Predictions of a model fitted to DFT (not first-principles results)

We ran ML-PBEsol on Sc2MnAlSiRu (space group I-4m2) and found that its predicted band-gap energy is 0.00 eV.
When HfZrSi (space group Fmmm) is calculated with ML-r2SCAN, the predicted band-gap energy is 0.00 eV.
We ran ML-r2SCAN on Tl2Ge2O7 (110) (space group C2/m) and found that its ionization potential is 7.55 eV.
We ran ML-r2SCAN+rVV10 on Ga20H19ClV2O (space group P1) and found that its electron band mass is 1.39 mₑ.
We ran ML-r2SCAN+rVV10 on Na2Hf2BTe2S3 (space group R3m) and found that its bulk modulus B_0 is 50.2 GPa.
When Ca on V's site in Ca2VP3 (space group Cmc21) (in the growth that favours it most) is calculated with ML-r2SCAN with HSE06 band edges (remark: further charges may be stable), the E_form (E_F at midgap) is 2.96 eV.
When the junction between Ga0.75Al0.25N and Ga0.9375In0.0625N on a (0001) ZnO substrate is calculated with ML-HSE06+SOC (remark: this method failed a lab check), the valence band offset E_v(first layer) − E_v(second layer) is -0.16 eV.
When In3PTeSe2 (space group Cm) is calculated with ML-r2SCAN and r2SCAN+rVV10, the static dielectric constant κ is 12.3.
We ran ML-r2SCAN+rVV10 on La2Y3Ni5As10 (space group P-31m) and found that its formation energy from the elements is -1.01 eV/atom.
When the junction between β-Ga2O3 and β-AlGa0.75In0.25O3 on a (010) β-Al0.75Ga1.25O3 substrate is calculated with an ML model of a dielectric-dependent hybrid+SOC (remark: this method failed a lab check), the valence band offset E_v(first layer) − E_v(second layer) is 0.06 eV.
We ran ML-r2SCAN+rVV10 with HSE06 band edges on K3Sb(111) [Fm-3m] contacted by Nb3B2(100) [P4/mbm] (remark: this method failed a lab check) and found that its Schottky barrier to the conduction band is -0.09 eV.
When TiNb4O5 (103) (space group P4/mmm) is calculated with ML-r2SCAN, the γ_surf is 1.86 J/m2.
We ran ML-r2SCAN+rVV10 on CoPd2Te6 (space group C2/m) and found that its modulus of rigidity (G) is 24.2 GPa.
We ran ML-r2SCAN on Ta5Fe (space group C2/m) and found that its predicted band-gap energy is 0.00 eV.
We ran ML-r2SCAN on Mg2ZrPd3 (space group P4/mmm) and found that its formation energy from the elements is -0.67 eV/atom.
When Ta7Co5 (101) (space group P4/mmm) is calculated with ML-r2SCAN, the work function Φ is 4.14 eV.